compound	space group	functional	remark	result
BaYCu2O5	P4/mmm	ML-r2SCAN meta-GGA	-	formation enthalpy -2.11 eV atom⁻¹
a-HfO<sub>2</sub> with a Re<sub>3</sub>Co metal gate	-	ML-r2SCAN meta-GGA	a learned potential made the glass	unrelaxed work of separation 2.61 J/m²
Mn<sub>3</sub>N<sub>6</sub>Ru<sub>2</sub>Zn(331) slab	Fm-3m, no. 225	ML-r2SCAN meta-GGA	-	electron work function 4.46 eV
zinc in molybdenum at 600 K	-	ML-r2SCAN meta-GGA	-	Gibbs free energy of grain boundary segregation -0.55 eV
InAlAs<sub>2</sub>(001) covered by Au<sub>5</sub>Sn	-	ML-r²SCAN with HSE06 band edges	this method failed a lab check	electron injection barrier 0.70 eV
MgRuSi<sub>4</sub>	I4/mcm, no. 140	ML-r2SCAN meta-GGA	-	shear modulus of elasticity 88 GPa
amorphous In43Se29Sr28	-	ML-r²SCAN+rVV10	a learned potential made the glass	energy of formation -0.83 eV atom⁻¹
junction between SiGe (Ge content 53.125%) and SiGe (Ge content 21.875%) on a (110) Si<sub>0.4375</sub>Ge<sub>0.5625</sub> substrate	-	ML-HSE06 + spin-orbit coupling	this method failed a lab check	valence band offset ΔE<sub>v</sub> (positive if lower in Si<sub>0.78125</sub>Ge<sub>0.21875</sub>) 0.19 eV